formula & space group & case & functional & remark & result \\
\hline
GaCl$_{2}$F & P6$_{3}$/m & - & ML-r2SCAN & - & G 7 GPa \\
Pt$_{12}$Ni$_{9}$Co$_{4}$Zn$_{3}$ & I4/mmm & - & ML-r2SCAN & - & ω$_{p}$ 4.8 eV \\
a-SrZrO$_{3}$/Ge insulator-semiconductor interface & - & - & ML-r²SCAN with hybrid band edges & a learned potential made the glass; this method failed a lab check & conduction band discontinuity (barrier for electrons) 2.5 eV \\
Fe$_{2}$SiP$_{4}$O$_{14}$ & C2/c & - & ML-r²SCAN+U & - & G 39 GPa \\
ZrCaP$_{2}$ & Cmcm & - & ML-r²SCAN+rVV10 & - & enthalpy of formation -1.4 eV/atom \\
RhTiS$_{3}$ & R-3 & V$_{\mathrm{Rh}}$ (q = 0) center, Rh-rich regime & ML-r²SCAN+U & - & formation enthalpy 1.6 eV \\
ScRh3 on InAlAs2(110) & - & - & ML-r2SCAN & - & γ$_{int}$ 0.0 J/m2 \\
β-Ga$_{1.25}$Al$_{0.75}$O$_{3}$/β-Ga$_{1.75}$In$_{0.25}$O$_{3}$ heterostructure (substrate: β-Al$_{1.5}$In$_{0.5}$O$_{3}$(001)) & - & - & an ML model of a dielectric-dependent hybrid + SOC & this method failed a lab check & conduction band discontinuity ΔE$_{c}$ (positive if higher in β-In$_{0.25}$Ga$_{1.75}$O$_{3}$) -0.8 eV \\
Cu2AuAlS4 & I-42m & - & ML-HSE06 & - & estimated energy band gap 0.0 eV \\
Rb2PbS3 & P63/mmc & - & ML-r2SCAN & - & ion-clamped dielectric constant (r²SCAN) 5.1 \\
In$_{3}$Mn$_{3}$F$_{17}$ & P-6m2 & - & ML-r²SCAN+U+rVV10 and HSE06 & - & total (electronic + ionic) dielectric constant 7 \\
SnGe20Si11 & I-42m & - & ML-r2SCAN & - & G 59 GPa \\
AgGaTeSe & Cc & (010) surface & ML-r2SCAN & - & IP 5.6 eV \\
trigonal Sc$_{2}$C (10-10) contact to orthorhombic InBr (110) & - & - & ML-r²SCAN+rVV10 with HSE06 band edges & this method failed a lab check & n-type SBH 0.4 eV \\
CoBiTeO$_{6}$(10-12) & P-31c & - & ML-r²SCAN+rVV10 & - & specific surface energy 1.2 J/m2 \\
Rh$_{10}$Ir$_{15}$Bi$_{9}$Sn$_{6}$(01-12) & R-3m & - & ML-r²SCAN+rVV10 & - & specific surface energy 1.6 J/m2 \\
Cd$_{3}$Li$_{3}$AsP$_{2}$ & F-43m & - & ML-HSE06 & - & estimated energy band gap 1.2 eV \\
Y3AsO7 & Cmcm & neutral Y vacancy, Y-rich & ML-r2SCAN & - & formation enthalpy 13.4 eV \\
Sb$_{2}$MnGeO$_{6}$ & P2$_{1}$/c & - & ML-r²SCAN+U & without LO-TO splitting & highest-frequency Γ mode without LO–TO splitting 726 cm⁻¹ \\
As (01-12)/1L-MoSSe (Se side down) contact & - & - & ML-r²SCAN+rVV10 with HSE06 band edges & this method failed a lab check & n-type SBH 0.8 eV \\
Ce$_{2}$GeSi & P2$_{1}$/m & - & ML-r2SCAN & - & α$_{V}$/3 at 300 K 11 10⁻⁶/K \\
titania & Pca2$_{1}$ & oxygen diffusion via vacancies, ion charge: -2, path: the easiest & ML-r²SCAN on a learned potential's paths & - & diffusion barrier 0.9 eV \\
CaSrGeO$_{4}$ & Pmm2 & - & ML-r2SCAN & without LO-TO splitting & highest-frequency Γ mode without LO–TO splitting 793 cm⁻¹ \\
gamma-nickel & - & dilute Se impurity & ML-r2SCAN & - & solution enthalpy referenced to the pure solute element 0.6 eV \\